{"compound": "triclinic Ag6Si2Zn3", "space_group": "P-1", "method": "ML-DFT-r2SCAN", "lowest Drude plasma frequency [eV]": 4.77}
{"compound": "tetragonal CoLaSi", "space_group": "I41md", "method": "ML-DFT-r2SCAN", "ε″ (interband, 1 eV)": 37.3}
{"compound": "LaYGa4", "space_group": "P6/mmm", "method": "ML-DFT-r2SCAN", "ε″ (interband, 2 eV)": 16.7}
{"compound": "triclinic H4C10SBr5NO2", "space_group": "P-1", "method": "ML-r2SCAN+rVV10 shifted to the HSE06 gap", "Abbe number V_d": 14.5}
{"compound": "rhombohedral Ag2Al7Sc3", "space_group": "R-3m", "method": "ML-DFT-r2SCAN", "energy width ΔE of the hyperbolic window [eV]": 0.000}
{"compound": "orthorhombic CrOs5Ti6", "space_group": "Immm", "method": "ML-DFT-r2SCAN", "DOS at E_F [per eV per atom]": 0.436}
{"compound": "tetragonal SrY8", "space_group": "I4/mmm", "method": "ML-DFT-r2SCAN", "lowest Drude plasma frequency [eV]": 1.70}
{"compound": "MgAu(100) [Pm-3m] on a CaO(100) [Fm-3m] substrate", "method": "ML-r2SCAN+rVV10", "interface dipole [eV]": 2.28}
{"compound": "BeY2Te4", "space_group": "Fd-3m", "method": "ML-r2SCAN+rVV10", "predicted minimum direct band gap [eV]": 0.34}
{"compound": "YHoO2(O2)", "space_group": "Cm", "method": "ML-DFT-r2SCAN", "highest longitudinal piezoelectric charge constant d [pC/N]": 2.7}
{"compound": "hexagonal rubidium cobalt trichloride (RbCoCl3)", "space_group": "P63/mmc", "system": "T/K = 300", "method": "ML-r2SCAN+U+rVV10", "median v_g (heat carriers) [km s⁻¹]": 2.31}
{"compound": "NaPO2F2", "space_group": "Pnma", "method": "ML-r2SCAN + SOC", "conduction-electron spin splitting [meV]": 0.0}
{"compound": "TmWO4Cl", "space_group": "P-1", "method": "ML-DFT-r2SCAN", "theoretical minimum κ_L [W m-1 K-1]": 0.715}
{"compound": "rhombohedral CrGa2O6Y", "space_group": "R-3", "method": "ML-r2SCAN+U", "B [GPa]": 181}
{"compound": "monoclinic Hf9Sn4Y3Zn8", "space_group": "C2", "method": "ML-DFT-r2SCAN", "DOS at E_F [per eV per atom]": 0.566}
{"compound": "tetragonal BeCaS2", "space_group": "I-42d", "method": "ML-DFT-r2SCAN", "band center of the strongest IR absorption [cm^-1]": 487}
{"compound": "monoclinic C10H4Cl6N2", "space_group": "C2/c", "method": "ML-r2SCAN + SOC", "bandgap (r2SCAN, SOC included) [eV]": 3.25}
{"compound": "Ba2Mg3O2F2", "space_group": "I4/mmm", "method": "ML-DFT-r2SCAN", "resistivity–mean free path product along the best axis [×10⁻¹⁶ Ω m²]": 34.4}
{"compound": "monoclinic F11NaTeZr2", "space_group": "C2/m", "method": "ML-r2SCAN+U shifted to the HSE06 gap", "zero-frequency electronic birefringence Δn(0)": 0.076}
{"compound": "monoclinic As4NiPtRb4", "space_group": "C2/m", "method": "ML-DFT-HSE06", "crystallographic density D_x [g/cm3]": 4.91}
{"compound": "Si12H9BrP2", "space_group": "P-1", "method": "ML-r2SCAN+rVV10", "energy offset between the first and second valence bands [eV]": 0.027}
{"compound": "cubic Bi4GaO24Sc3Sr8", "space_group": "Pm-3m", "method": "ML-DFT-r2SCAN", "energy of cohesion [eV atom⁻¹]": 5.17}
{"compound": "monoclinic Li4MgO6Te", "space_group": "C2", "method": "ML-r2SCAN shifted to the HSE06 gap", "E_onset (direct absorption, α = 10/μm) [eV]": 6.19}
{"compound": "monoclinic Pd2Sb2Sr", "space_group": "P21/m", "method": "ML-DFT-r2SCAN", "DOS at the Fermi level [per eV per atom]": 0.436}